Output of a DFT surrogate for known or invented materials:

According to ML-r2SCAN, MgPbPt2O6 [P21/m] has a shear modulus of 51 GPa.